Compound, Symmetry, Theory, Remark, Predicted band gap [eV]
Zr2Cu4GaAl, P-3m1, ML-r2SCAN meta-GGA, -, 0.00
Tm4Mn4Ge7, "I4/mmm, no. 139", ML-r2SCAN meta-GGA, 4f levels left out, 0.00
YIrPtGa5, Imm2, ML-r2SCAN meta-GGA, -, 0.00
KTlMo2O8, "Pm, no. 6", ML-r²SCANh, -, 3.56
Ca3MgO4, "P4/mmm, no. 123", ML-r²SCAN+rVV10, -, 4.35
Y5Zn4Bi6As, "Pnma, no. 62", ML-r²SCAN+rVV10, -, 0.00
GaSiSe, "R-3m, no. 166", ML-r²SCAN+D4, -, 1.29
TlLaFeCl6, "C2, no. 5", ML-r²SCAN+U+rVV10, -, 3.09